Ba2InGaS5 (Cmc2_1) (at 300 K) was studied in ML-r2SCAN+rVV10, where its isotopically pure κ_ph equals 1.49 W/(m K).
Within ML-r2SCAN, BaThS3 (Pnma) (at 300 K) is found to have an isotopically pure κ_ph of 1.40 W/(m K).
Within ML-r2SCAN+rVV10, CsK3Nd4Hg4Te3S9 (P2_1) (at 300 K) is found to have an isotopically pure κ_ph of 0.58 W/(m K).
Within ML-r2SCAN+rVV10, HgCd2BeTe4 (P2_1) (at 300 K) is found to have an isotopically pure κ_ph of 1.30 W/(m K).